Machine-learning estimates, not calculations

Q: What does ML-predicted HSE06 give for a Co interstitial neighboring a Na interstitial in rhombohedral lanthanum aluminate [R-3c] (remark: shallow levels aren't counted)?
A: The (+2/+1) thermodynamic transition level above the valence band edge is 4.23 eV.

Task: estimate the surrogate HSE06 result for a C dopant on an O site neighboring a Cr interstitial in bixbyite indium oxide [Ia-3] (remark: shallow levels aren't counted).
Answer: (+2/0) thermodynamic transition level above the valence band edge 2.39 eV

Q: What does ML-estimated HSE06 give for W on Al's site next to interstitial Ni in α-Al2O3 [R-3c] (remark: shallow levels aren't counted)?
A: The (-2/-3) thermodynamic transition level above the valence band edge is 7.75 eV.

Q: What does ML-predicted HSE06 give for C on S's site next to interstitial Li in 2H-WS2 [P63/mmc] (remark: shallow levels aren't counted)?
A: The (0/-1) thermodynamic transition level above the valence band edge is 0.47 eV.

Q: What does estimated HSE06 give for a Nb dopant on a Hf site neighboring a Si dopant on an O site in o-hafnium oxide [Pca2_1] (remark: shallow levels aren't counted)?
A: The (+3/+1) thermodynamic transition level above the valence band edge is 2.78 eV.

Q: What does ML-predicted HSE06 give for a C dopant on a Si site neighboring a Na dopant on a Si site in sinoite (disilicon dinitride oxide) (remark: shallow levels aren't counted)?
A: The (+1/0) thermodynamic transition level above the valence band edge is 0.81 eV.

Q: What does ML-estimated HSE06 give for a W dopant on a Zr site neighboring a H interstitial in monoclinic zirconia [P2_1/c] (remark: shallow levels aren't counted)?
A: The (+1/0) thermodynamic transition level above the valence band edge is 3.62 eV.

Task: estimate the ML-estimated HSE06 result for a C dopant on an O site neighboring a Sn dopant on a Zn site in zincite (zinc oxide) (remark: shallow levels aren't counted).
Answer: (+2/+1) thermodynamic transition level above the valence band edge 0.73 eV

Task: estimate the estimated HSE06 result for a Fe dopant on a W site neighboring a Ga dopant on a W site in 2H-tungsten diselenide [P6_3/mmc] (remark: shallow levels aren't counted).
Answer: (-2/-3) thermodynamic transition level above the valence band edge 1.16 eV

Task: estimate the ML-predicted HSE06 result for a Sr dopant on a Si site neighboring a Zr dopant on a Si site in quartz (silica) [P3_221] (remark: shallow levels aren't counted).
Answer: (+2/+1) thermodynamic transition level above the valence band edge 0.54 eV

Task: estimate the estimated HSE06 result for a Li dopant on a Ga site neighboring a Nb dopant on a Ga site in monoclinic gallium oxide (remark: shallow levels aren't counted).
Answer: (0/-1) thermodynamic transition level above the valence band edge 3.74 eV

Q: What does ML-HSE06 give for Mg on La's site next to interstitial Na in hexagonal La2O3 [P-3m1] (remark: shallow levels aren't counted)?
A: The (+1/0) thermodynamic transition level above the valence band edge is 0.68 eV.